Surrogate-model predictions

β-Si3N4, P occupying one Si site with the In-on-Si substitution as its nearest neighbour
functional: ML-HSE06
remark: shallow levels aren't counted
(+1/0) level measured from the valence band maximum: 0.02 eV

molybdenite (MoS2) in P63/mmc, Ga_Mo-S_i pair
functional: estimated HSE06
fixed-charge binding energy (q = -1): 1.88 eV

cubic GaSb, vacancy left by a missing Ga atom as a nearest neighbour of one Ti atom in place of a host Ga atom
functional: estimated HSE06
binding energy (positive if they attract) (Ti_Ga(+1) + v_Ga(-3) → Ti_Ga–v_Ga(-2)): 0.78 eV

fcc Cu, I_Cu + V_Cu complex
functional: ML-estimated r2SCAN
kinetic barrier to long-range diffusion: 0.82 eV

silicon, interstitial Li atom adjacent to an interstitial C atom
functional: ML-HSE06
binding energy of the complex formed via C_i(0) + Li_i(+1) → C_i–Li_i(+1): 0.71 eV

monoclinic HfO2, nearest-neighbour configuration of a single H interstitial and the B-on-Hf substitution
functional: ML-estimated HSE06
remark: shallow levels aren't counted
transition level above valence band (0/-2): 4.17 eV

3C-SiC in F-43m, complex of the C_Si substitutional defect and Sb on the C sublattice at nearest-neighbour separation
functional: estimated HSE06
binding energy for all-neutral constituents: 1.55 eV

bixbyite Sc2O3, one H atom in an interstitial position directly beside Zr substituting for Sc
functional: surrogate HSE06
remark: shallow levels aren't counted
thermodynamic +2/0 level above the valence band: 3.4 eV

zinc-blende GaAs in F-43m, single C interstitial paired with substitutional Al on the Ga site at nearest-neighbour distance
functional: ML-HSE06
binding energy (positive if they attract) (Fermi level at the conduction band's bottom): 0.3 eV

ZB InP, Si substituting for In in the first coordination shell of As substituting for In
functional: ML-HSE06
binding energy (positive if they attract) (As_In(+1) + Si_In(+1) → As_In–Si_In(+2)): -0.18 eV

wurtzite GaN, W substituting Ga and migrating via a Ga vacancy with charge 0
functional: ML-predicted HSE06
migration barrier: 3.1 eV

rutile TiO2, germanium replacing a titanium atom paired with a nitrogen interstitial
functional: ML-estimated HSE06
E_B (neutral): 0.03 eV

CdTe in F-43m, mobile interstitial Br [-1], zinc-blende
functional: ML-HSE06
migration barrier: 0.82 eV

HfZrO4 in Pc, La_Zr-Mg_Zr pair, an ordered alloy
functional: estimated HSE06
binding energy (positive if they attract) (Fermi level at the host's own trapped hole's level): 0.87 eV

In0.5Ga0.5As, with In and Ga in alternate (001) planes (the real alloy is mostly random), interstitial Cr next to interstitial F
functional: surrogate HSE06
pair binding energy at total charge +1: 0.87 eV

bixbyite In2O3, Re_In + V_In complex in charge state -2
functional: estimated r2SCAN
rate-limiting migration barrier: 2.84 eV

monoclinic ZrO2, Ni_i interstitial beside an extra, interstitial H atom
functional: ML-predicted HSE06
neutral-state association energy: 1.04 eV

zinc-blende SiGe, Si_i defect immediately neighbouring the Ni interstitial, an ordered alloy
functional: ML-HSE06
remark: shallow levels aren't counted
transition level above valence band (+1/0): 0.41 eV

C-type Y2O3, substitutional Cl on the O site immediately neighbouring Te occupying one O site
functional: ML-estimated HSE06
binding energy of the complex formed via Cl_O(0) + Te_O(0) → Cl_O–Te_O(0): 0.58 eV

zircon, ZrSiO4, first-neighbour pair formed by one Cu atom in place of a host Si atom and an empty O lattice site
functional: ML-predicted HSE06
remark: shallow levels aren't counted
energy of the +1/0 transition above the valence band top: 1.51 eV

BN in F-43m, C on the N site paired with substitutional Cl on the N sublattice
functional: ML-estimated HSE06
neutral-state association energy: 4.95 eV

InGaZnO4 in P2/m, Be-on-In substitution with the N_i defect as its nearest neighbour, an ordered alloy
functional: ML-HSE06
binding energy for Be_In(-1) + N_i(+1) → Be_In–N_i(0): 1.52 eV

bulk 2H-WSe2, substitutional Ga on the W sublattice paired with an I_Se substitution
functional: ML-estimated HSE06
remark: shallow levels aren't counted
(0/-1) level measured from the valence band maximum: 0.17 eV

cubic BAs in F-43m, Zn in place of one B atom paired with a K atom at an interstitial site
functional: surrogate HSE06
energy released by the reaction Zn_B(-1) + K_i(+1) → Zn_B–K_i(0): 0.74 eV